# Properties predicted by machine learning for possibly hypothetical materials (not simulated directly)

ML-r2SCAN+U gives BeB$_{2}$O$_{4}$ (Pnma, No. 62) a predicted E$_{gap}$ with SO coupling of 7.76 eV.
ML-r2SCAN meta-GGA predicts that Zr$_{6}$AlI$_{2}$ (P$\bar{6}$2m, No. 189) has a predicted E$_{gap}$ with SO coupling of 0.00 eV.
ML-HSE06 hybrid DFT predicts that Rb$_{3}$K$_{2}$MnBr$_{6}$ (C2/m, No. 12) has a predicted E$_{gap}$ with SO coupling of 3.71 eV.
ML-r2SCAN meta-GGA predicts that Cr$_{2}$Ga$_{2}$CuPt$_{6}$ (I4/mmm, No. 139) has a predicted E$_{gap}$ with SO coupling of 0.00 eV.
ML-r2SCAN meta-GGA predicts that Cs3Ac(PO4)2 (Pmm2) has a predicted E$_{gap}$ with SO coupling of 4.88 eV.
ML-r2SCAN meta-GGA gives Sr$_{4}$Al$_{3}$Zn$_{3}$Pt$_{4}$ (P1, No. 1) a predicted E$_{gap}$ with SO coupling of 0.01 eV.
ML-HSE06 hybrid DFT gives Sr$_{7}$Pa$_{3}$Mn$_{2}$O$_{20}$ (Fm$\bar{3}$m, No. 225) a predicted E$_{gap}$ with SO coupling of 0.13 eV.
ML-r2SCAN meta-GGA predicts that La$_{2}$Mn$_{2}$Co$_{15}$ (R$\bar{3}$m, No. 166) has a predicted E$_{gap}$ with SO coupling of 0.00 eV.